Surrogate-model predictions

We ran ML-estimated r2SCAN+rVV10 on V₆Si₅ (010) [Ibam] grown on NiAs (101̄0) [P6₃/mmc] and found that its ideal work of separation (W_sep) is 2.74 J/m².

When Aea2 Si2CN4(100) on Fm-3m Mg2Sn(111) is calculated with ML-estimated r2SCAN+rVV10, the ideal work of separation (W_sep) is 1 J/m².

We ran ML-estimated r2SCAN+rVV10 on Pnma PdSi(011) on Fd-3m HfW2(100) and found that its ideal work of separation (W_sep) is 4.61 J/m².

We ran ML-estimated r2SCAN+rVV10 on CuTe (001) [Pmmn] grown on InGaN₂ (010) [Pmc2₁] [wurtzite (10-10)] (remark: this method failed a lab check: work of separation) and found that its ideal work of separation (W_sep) is 0.57 J/m².

We ran ML-estimated r2SCAN+rVV10 on P4/nmm CaHI(001) on F-43m GaN(110) and found that its ideal work of separation (W_sep) is 0.28 J/m².

When Fd-3m NdPt2(110) on R-3m RbLaSe2(10-14) is calculated with ML-estimated r2SCAN+rVV10 (remark: this method failed a lab check: work of separation), the ideal work of separation (W_sep) is 1.1 J/m².

When PdSb₂ (100) [Pa3̄] grown on Ga₂Se₃ (010) [Cc] is calculated with ML-estimated r2SCAN+rVV10 (remark: this method failed a lab check: work of separation), the ideal work of separation (W_sep) is 0.62 J/m².

We ran ML-estimated r2SCAN+rVV10 on Ba₃Nb₂O₈ (0001) [R3̄m] grown on Li₂S (111) [Fm3̄m] and found that its ideal work of separation (W_sep) is 0.76 J/m².